Crystal & Symmetry & Case & Functional & Surface energy [J/m2] \\
\hline
La3MgZn4 & R-3m & (01-12)-oriented surface & ML-r²SCAN & 0.98 \\
N2SiO5 & I41/amd & (112) surface & ML-r²SCAN & 0.12 \\
Ni4FeO6 & R-3c & (11-20)-oriented surface & ML-r²SCAN & 1.28 \\
Zn5Ge7 & P-3m1 & (01-12)-oriented surface & ML-r²SCAN & 0.67 \\
CsBi2VO6 & P21/m & (001)-oriented surface & ML-r²SCAN & 0.19 \\
Ca3ScIn4 & R-3m & (02-21) surface & ML-r²SCAN & 0.82 \\
Tm2IrGa3 & P63/mmc & (11-24)-oriented surface & ML-r²SCAN & 1.47 \\
Lu2PtGe6 & C2/m & (110)-oriented surface & ML-r²SCAN & 1.14 \\
K3Cu5S5 & C2221 & (132)-oriented surface & ML-r²SCAN+rVV10 & 0.38 \\
ReWIn & P4mm & (101)-oriented surface & ML-GGA-PBEsol & 2.03 \\
Ca4TiN4 & P-1 & (001)-oriented surface & ML-r²SCAN+rVV10 & 1.26 \\
S2O5Br2 & P-421c & (001)-oriented surface & ML-r²SCAN+rVV10 & 0.12 \\
NbNiGe & Pnma & (102) surface & ML-r²SCAN & 2.26 \\
Y2RuCu & Fm-3m & (331)-oriented surface & ML-r²SCAN & 1.32 \\
LaCo5Ga7 & Imm2 & (013)-oriented surface & ML-r²SCAN & 1.35 \\
Mg12Mo7Al2 & C222 & (110)-oriented surface & ML-r²SCAN & 1.21 \\
Dy2HfO5 & Pnma & (100) surface & ML-r²SCAN & 1.16 \\
Ca2AlPtO6 & P21/c & (11-1)-oriented surface & ML-r²SCAN & 1.41 \\
HfO2 & I41/amd & (101)-oriented surface & ML-r²SCAN & 1.11 \\
ScIn3N2 & P63/mmc & (10-10) surface & ML-r²SCAN & 0.50 \\
ZrPd3 & R-3m & (0001)-oriented surface & ML-r²SCAN & 1.69 \\
TiW8 & I4/mmm & (100)-oriented surface & ML-r²SCAN & 3.69 \\
Pr2NbZn3Pd & Cm & (110)-oriented surface & ML-r²SCAN & 1.19 \\
Sc2Pd6Ga & R-3m & (0001)-oriented surface & ML-r²SCAN & 1.36 \\
K2UPu2S6 & C2/m & (311)-oriented surface & ML-r²SCAN+rVV10 & 0.58 \\
NaPtIr2O6 & Cmmm & (110) surface & ML-r²SCAN & 1.50 \\
BaSr2Zn6In3Rh6 & R-3m & (10-14)-oriented surface & ML-GGA-PBEsol & 1.05 \\
Cu2CdSnS4 & I-42m & (110)-oriented surface & ML-r²SCAN & 0.52 \\
ordered Ba1.5Sr1.5Ga2O6 & I-42m & (102)-oriented surface & ML-r²SCAN & 1.04 \\
Ga5As3Te3 & Pc & (100) surface & ML-r²SCAN & 0.47 \\
AuInGeSe4 & I-4 & (101)-oriented surface & ML-r²SCAN+rVV10 & 0.42 \\
CaBiCd2 & Cmcm & (041) surface & ML-r²SCAN & 0.51 \\